Machine-learning estimates, not calculations

When a chlorine–oxygen defect pair (Cl_i–O_i) in 4H-SiC is calculated with ML-estimated hybrid DFT (HSE06) (remark: shallow levels aren't counted), the ε(-/+) − Ev is 2.13 eV. We ran ML-predicted hybrid DFT (HSE06) on an aluminum–tin defect pair (Al_Ti–Sn_Ti) in anatase (TiO2) (remark: shallow levels aren't counted) and found that its ε(-/0) − Ev is 0.78 eV.